This document contains no calculations or measurements, only machine-learned estimates of what each named method would give. Some random noise has been added.

Q: What is the estimated r2SCAN relaxed interfacial work of separation for Zn(0001) on MoSi2(110) (molybdenum disilicide structure) with F at a dose of 1.3e15 cm^-2 between them (remark: not checked against measurements)? A: 0.8 J/m2.
Here the binding energy (cost of moving the two defects far apart, all species neutral) for a single Sc interstitial and Cu at an interstitial site in adjacent positions in the diamond lattice is given by estimated HSE06 as 4.4 eV.
If you need the relaxed separation energy per unit area for In(101) deposited over C at a coverage of 1.11 ML on CrB-type VB(111) (remark: not checked against measurements), estimated r2SCAN gives 0.37 J/m².
Note that the estimated HSE06 pair binding energy (neutral charge states, negative if unbound) for the Mn_Sn substitutional defect and the C-on-O substitution on neighbouring sites in litharge-type SnO is 1.8 eV.
The estimated HSE06 functional places the association energy (energy released on pairing, with all species neutral) for ZnTe containing C substituting for Zn and a single B interstitial as nearest neighbours at 3.3 eV.
With estimated HSE06, the pair stabilization energy (energy saved by combining two neutral defects into a neutral complex) for the 1NN complex of an interstitial N atom with Y substituting for La in LaAlO3 (R-3c) is about 1.01 eV.
The estimated r2SCAN prediction for the segregation energy (final minus initial energy as the dopant leaves the semiconductor interior for the best interface site) of interstitial Hf located at the SiGe(001)/Ta2Si boundary (remark: an idealized interface) is about -3.42 eV.
The entry for the Zr/Si(111) heterointerface hosting a substitutional As atom (remark: an idealized interface) records the estimated r2SCAN segregation energy (final minus initial energy as the dopant leaves the semiconductor interior for the best interface site) as -1.2 eV.
The predicted minimum segregation energy (interface minus semiconductor interior, at the most favourable site) for one As atom in place of a host Si atom at the plane of contact between NiGa (CsCl type) and Si(111) (remark: an idealized interface), using estimated r2SCAN, is -0.6 eV.
Evaluating the relaxed separation energy per unit area for Sr(001)/ZrC(001) (rock salt structure) with H at an areal density of 10.4 nm^-2 between film and substrate (remark: not checked against measurements) with estimated r2SCAN gives 0.7 J/m2.
Turning to one Fe atom in place of a host Si atom and Re on the Hf sublattice on neighbouring sites in HfSiO4 (I41/amd), the estimated HSE06 neutral-pair binding energy (positive when the pair is more stable than its separate neutral parts) amounts to 1.8 eV.
